Machine-learning estimates, not calculations

beta-Ga2O3, complex of antimony in place of one gallium atom and an extra, interstitial oxygen atom by ML-estimated HSE06 (remark: shallow levels aren't counted) -> position of the +2/0 level above the VBM 2.12 eV
β-Si3N4, Zr_int [+4] by ML-predicted HSE06 -> migration barrier 0.71 eV
tetragonal ZrO2, K atom at an interstitial site carrying total charge +1 by ML-estimated HSE06 -> migration barrier 1.39 eV
GaN in P63mc, Ni migration by the vacancy mechanism, wurtzite, on Ga's site, paired with a vacancy of Ga, charge -3 by ML-r2SCAN -> diffusion barrier 1.97 eV
tungstenite (WS2) in P63/mmc, nearest-neighbour configuration of one O atom in place of a host S atom and one Fe atom in place of a host W atom by estimated HSE06 (remark: shallow levels aren't counted) -> thermodynamic 0/-2 level above the valence band 0.93 eV
C54 TiSi2, vacancy-mediated Re_Si (V_Si partner) by ML-estimated r2SCAN -> migration barrier 1.67 eV
fluorite CaF2, N replacing a F atom next to a Cu interstitial by surrogate HSE06 -> binding energy (positive if they attract) (N_F(+3) + Cu_i(+2) → N_F–Cu_i(+5)) -1.99 eV
ZnO in P63mc, As_O + V_O complex in the -1 charge state, wurtzite by ML-r2SCAN -> diffusion barrier 2.81 eV
α-Al2O3, phosphorus replacing an aluminum atom next to an extra, interstitial potassium atom by surrogate HSE06 -> neutral binding energy 2.99 eV
zinc-blende GaAs in F-43m, one Mn atom in place of a host Ga atom next to the La_Ga substitutional defect by ML-estimated HSE06 -> E_B (neutral) 0.2 eV
m-HfO2, Be on Hf's site next to interstitial Cu by ML-estimated HSE06 -> equilibrium binding energy at mid-gap 2.14 eV
4H-SiC, Ru_C-Mn_i complex by ML-estimated HSE06 (remark: shallow levels aren't counted) -> energy of the +5/+3 transition above the valence band top 0.25 eV
GeO2 in P42/mnm, Fe_int, q = +1, rutile by surrogate r2SCAN -> hopping barrier for long-range diffusion 0.39 eV
tetragonal SrTiO3, Al interstitial, q = +1 by estimated HSE06 -> migration energy 1.17 eV
diamond cubic Si in Fd-3m, Be on Si's site next to interstitial H by surrogate HSE06 -> binding energy evaluated at mid-gap 1.59 eV
CdTe in F-43m, interstitial Ge with charge +2, zinc-blende by ML-predicted r2SCAN -> migration enthalpy 0.72 eV
w-AlN, Mn_Al-H_i pair by estimated HSE06 (remark: shallow levels aren't counted) -> 0/-2 level below the conduction band minimum 1.52 eV
Si2N2O in Cmc21, first-neighbour pair formed by the F-on-N substitution and Fe at a site normally held by Si by ML-estimated HSE06 -> binding energy (positive if they attract) (F_N(0) + Fe_Si(-2) → F_N–Fe_Si(-2)) 1.32 eV
TiO2, Co on interstitial sites in the +1 charge state, rutile by ML-predicted r2SCAN -> energy barrier for diffusion (excluding formation) 0.74 eV
cubic BN, 1NN complex of the H interstitial with the F_N substitutional defect by estimated HSE06 -> reaction energy gain for F_N(0) + H_i(0) → F_N–H_i(0) 3.01 eV
LaAlO3 in R-3c, interstitial H with charge +1, rhombohedral by estimated HSE06 -> rate-limiting migration barrier 0.54 eV
molybdenite (MoS2) in P63/mmc, F on S's site next to In on Mo's site by ML-HSE06 (remark: shallow levels aren't counted) -> location of ε(-1/-2) above the valence band edge 1.32 eV
Cu2O, interstitial Fe atom in charge state +3, cuprite by surrogate r2SCAN -> migration barrier 0.61 eV
zinc-blende ZnTe, nearest-neighbor pair of the Zn vacancy and C in place of one Te atom by estimated HSE06 (remark: shallow levels aren't counted) -> transition level above valence band (-2/-3) 0.96 eV
cubic diamond (C), substitutional Sc on the C sublattice next to Si substituting for C by ML-estimated HSE06 -> complex binding energy, Sc_C(-1) + Si_C(0) → Sc_C–Si_C(-1) -2.26 eV
hafnon, HfSiO4, extra Cu atom between lattice sites immediately neighbouring one Nb atom in place of a host Hf atom by ML-predicted HSE06 -> stabilization energy of the pair in Nb_Hf(0) + Cu_i(+1) → Nb_Hf–Cu_i(+1) 0.53 eV
zinc-blende InP in F-43m, interstitial H paired with an extra, interstitial Mn atom by ML-HSE06 -> binding energy (positive if they attract) (Fermi level at mid-gap) 0.4 eV
ceria (CeO2) in Fm-3m, F_O-V_O pair by ML-estimated HSE06 (remark: shallow levels aren't counted) -> position of the +3/+2 level above the VBM 2.75 eV
α-quartz SiO2, H on interstitial sites in charge state +1 by surrogate r2SCAN -> activation energy for migration 0.51 eV
MgO in Fm-3m, substitutional Al on the Mg site paired with Be substituting for Mg at nearest-neighbour distance by surrogate HSE06 -> binding energy (positive if they attract) (between neutral defects) 0.8 eV